Estimates for ideal, clean interfaces

{"compound": "Ni(001) on rock salt-type ScN(001)", "method": "surrogate r2SCAN+rVV10", "remark": "this method failed its lab check", "work of separation [J/m²]": 2.25}
{"compound": "Cmcm HfSi2(010) on Fd-3m C(110)", "method": "surrogate r2SCAN+rVV10", "remark": "this method failed a lab check: work of separation", "work of separation [J/m²]": 4.48}
{"compound": "fcc Pt(111)/hcp Er(10-10) interface", "method": "surrogate r2SCAN+rVV10", "work of separation [J/m²]": 5.27}
{"compound": "cubic CdTe(110)/trigonal Se(10-10) interface", "method": "surrogate r2SCAN+rVV10", "work of separation [J/m²]": 0.19}
{"compound": "cubic NbC(100)/tetragonal AgGaS2(110) interface", "method": "surrogate r2SCAN+rVV10", "remark": "this method failed a lab check: work of separation", "work of separation [J/m²]": 0.87}
{"compound": "pyrochlore Bi2Ru2O7(111)/rhombohedral Bi2Te3(0001) interface", "method": "surrogate r2SCAN+rVV10", "remark": "this method failed a lab check: work of separation", "work of separation [J/m²]": 0.53}
{"compound": "orthorhombic Ca2Ge(001)/rhombohedral RbSmS2(11-20) interface", "method": "surrogate r2SCAN+rVV10", "work of separation [J/m²]": 0.99}
{"compound": "Cmcm La3TaO7(110) on P63mc ZnS(0001)A", "method": "surrogate r2SCAN+rVV10", "work of separation [J/m²]": 1.54}
{"compound": "TiSi2(111) (Fddd)/tetragonal Sr4P2O(001) interface", "method": "surrogate r2SCAN+rVV10", "remark": "this method failed a lab check: work of separation", "work of separation [J/m²]": 1.31}
{"compound": "D03 Fe3Al(110)/hexagonal SrP(10-10) interface", "method": "surrogate r2SCAN+rVV10", "remark": "this method failed a lab check: work of separation", "work of separation [J/m²]": 2.04}
{"compound": "cubic CoSi2(111)/fcc Au(100) interface", "method": "surrogate r2SCAN+rVV10", "work of separation [J/m²]": 2.63}
{"compound": "Ag(111) on Sn-ended SrSnO3(010) (orthorhombic perovskite structure)", "method": "surrogate r2SCAN+rVV10", "remark": "this method failed a lab check: a work of adhesion's change between two substrates", "work of separation [J/m²]": 1.19}
{"compound": "tetragonal W5Si3(110)/cubic RuSi(100) interface", "method": "surrogate r2SCAN+rVV10", "remark": "this method failed a lab check: work of separation", "work of separation [J/m²]": 4.25}
{"compound": "B2 TbMg(111)/cubic ZrRh3(111) interface", "method": "surrogate r2SCAN+rVV10", "work of separation [J/m²]": 3.37}
{"compound": "tetragonal NbAs(001)/orthorhombic ZrSi(001) interface", "method": "surrogate r2SCAN+rVV10", "work of separation [J/m²]": 3.71}
{"compound": "monoclinic NdSe2(100)/tetragonal AlInP2(112) [zincblende (110)] interface", "method": "surrogate r2SCAN+rVV10", "work of separation [J/m²]": 0.61}